# Predictions of a model fitted to DFT for real and hypothetical materials (not calculations)

Calculations on Tb2CoS2O14Se2 [P-1] with ML-r2SCAN+U and HSE06 yield a static k value of 7.
Calculations on the V2AlC(0001)/Ba3V2O8(0001) contact with ML-r2SCAN+rVV10 with HSE06 band edges (remark: this method failed a lab check) yield a φ_Bn of 0.5 eV.
Calculations on Bi2Sn2In3 [Immm] with ML-r2SCAN+rVV10 yield a Drude plasma frequency of 7.3 eV.
Calculations on the (10-10) facet of AlTi3Zr2 [P-62c] with ML-r²SCAN yield a WF of 3.7 eV.
Calculations on a Sb(0001) coating on ScPO4(100) with ML-r2SCAN+rVV10 with HSE06 band edges yield a φ_Bn of 2.1 eV.
With ML-r²SCAN, we obtain for SrSbO2Te [P21] an effective hole mass of 0.7 m_0.
With ML-r2SCAN with hybrid band edges, we obtain for a-SiO1.71N0.19 in contact with Ga2AsSb (remark: a learned potential made the glass; this method failed a lab check) a conduction-band offset ΔE_c (Si1O1.71N0.19 relative to Ga2AsSb) of 4.0 eV.
Calculations on a ZnO(10-10)/SrBi2O4(100) heterostructure with ML-r2SCAN+rVV10 with HSE06 band edges yield a valence-band offset (ZnO minus SrBi2O4) of -0.1 eV.
With ML-r²SCAN, we obtain for a crystalline TaVN2 electrode on a-Al2O3, interfacial oxygen 7 nm⁻² (remark: a learned potential made the glass) a W_sep (unrelaxed) of 3.3 J m-2.
With ML-RPBE, we obtain for the (10-1) facet of Cu6Pd4ZrO2 [P2] an E_ad of S using RPBE of -1.4 eV.
Calculations on amorphous yttrium silicon lanthanum oxide (Si/(Y+Si+La) = 0.38, La/(Y+Si+La) = 0.14) with ML-HSE (remark: a learned potential made the glass) yield an estimated bandgap energy with band tails included of 5.6 eV.
With ML-r2SCAN+rVV10 with HSE06 band edges, we obtain for a ThS2(100)/tetragonal BaTiO3(100) heterostructure a valence-band offset (ThS2 minus BaTiO3) of 1.1 eV.